Estimated by a model fitted to DFT

Compound & Symmetry & Case & Theory & Remark & Result \\
\hline
zinc-blende CdTe & F-43m & Li on Cd's site next to interstitial F & ML-predicted HSE06 & shallow levels aren't counted & charge transition level (-1/-2) below the conduction band minimum 0.85 eV \\
3C-GaP & - & nearest-neighbour configuration of one O atom in place of a host P atom and Sr on the Ga sublattice & estimated HSE06 & shallow levels aren't counted & CBM-referenced depth of ε(0/-1) 0.42 eV \\
crystalline InGaZnO4, with Ga and Zn ordered in rows & - & Cd on the Ga sublattice with the Al-on-Zn substitution as its nearest neighbour & ML-predicted HSE06 & shallow levels aren't counted & charge transition level (+1/0) below the conduction band minimum 2.66 eV \\
tungstenite (WS2) & P63/mmc & N at a site normally held by S and one Ti atom in place of a host W atom on neighbouring sites & ML-HSE06 & shallow levels aren't counted & transition level below conduction band (0/-1) 1.45 eV \\
Hf0.5Zr0.5O2 in hafnia's polar orthorhombic form, with Hf and Zr in alternate (001) planes & - & complex of silicon substituting for oxygen and interstitial sodium & ML-HSE06 & shallow levels aren't counted & transition level below conduction band (+5/+3) 2.92 eV \\
α-quartz SiO2 & - & zirconium atom occupying a silicon site beside a scandium atom occupying a silicon site & estimated HSE06 & shallow levels aren't counted & +1/0 thermodynamic level below the CBM 7.14 eV \\
wurtzite GaN & - & complex of substitutional S on the N sublattice and a Ni_i interstitial & surrogate HSE06 & shallow levels aren't counted & depth of the +2/+1 level below the CBM 1.99 eV \\
silicon & - & Pd on the Si sublattice and a single S atom replacing Si side by side & surrogate HSE06 & shallow levels aren't counted & CBM-referenced depth of ε(+2/+1) 0.9 eV \\
monoclinic HfO2 & P21/c & Si substituting for O and Si at a site normally held by Hf on neighbouring sites & surrogate HSE06 & shallow levels aren't counted & +2/0 thermodynamic level below the CBM 2.43 eV \\
β-Ga2O3 & - & Ni interstitial next to Ca occupying one Ga site & ML-predicted HSE06 & shallow levels aren't counted & ε(0/-1) measured down from the conduction band edge 0.56 eV \\
3C-SiC & - & complex of Be substituting for Si and Pd replacing a C atom & surrogate HSE06 & shallow levels aren't counted & CBM-referenced depth of ε(+3/+2) 2.2 eV \\
wurtzite AlN & - & substitutional Ca on the Al sublattice paired with Mn replacing an Al atom & ML-HSE06 & shallow levels aren't counted & +2/+1 level below the conduction band minimum 5.5 eV \\
bulk hexagonal BN & - & substitutional Ag on the B site directly beside one Si atom in place of a host N atom & surrogate HSE06 & shallow levels aren't counted & transition level below conduction band (+2/+1) 4.28 eV \\
beta-Si3N4 & P63/m & Hf occupying one Si site directly beside Ag on the Si sublattice & surrogate HSE06 & shallow levels aren't counted & ε(+1/0) measured down from the conduction band edge 5.65 eV \\